# Estimates from a network trained on simulations for known or invented materials (not simulated directly)

Formula, Symmetry, System, Theory, Remark, Result
MoMgSi, P63/mmc, -, ML-r2SCAN meta-GGA, -, room-temperature resistivity 29.6 μΩ·cm
CdS(100) (F-43m) on top of ZnGeN2(010) (Pna21), -, -, ML-r2SCAN+rVV10 with HSE06 band edges, -, valence band discontinuity ΔEv (positive if higher in CdS) -0.04 eV
Pb(001) on PbWO4(001) (scheelite structure), -, -, ML-r2SCAN+rVV10 with HSE06 band edges, -, n-type SBH 0.99 eV
amorphous Si0.47La0.39Sr0.14O1.665, -, -, ML-r2SCAN meta-GGA, a learned potential made the glass, energy of formation per atom -3.35 eV atom⁻¹
"junction between Mg0.125Cd0.125Zn0.75O and AlN, (10−10) orientation, at the in-plane lattice constant of ZnO", -, -, ML-HSE06 with spin–orbit coupling, this method failed a lab check, valence band discontinuity ΔEv (positive if higher in Mg0.125Cd0.125Zn0.75O) 0.47 eV
Cu2ZnSnS4(100) (I-4)/TmOI(001) (P4/nmm), -, -, ML-r2SCAN+rVV10, this method failed a lab check, work of separation W_sep 0.15 J/m2
MgCd2ZnS4, I-4, -, ML-HSE06 hybrid DFT, -, predicted E_gap 2.91 eV
Rh3Ni, Pm-3m, (310) facet, ML-r2SCAN meta-GGA, -, specific surface energy 2.39 J/m2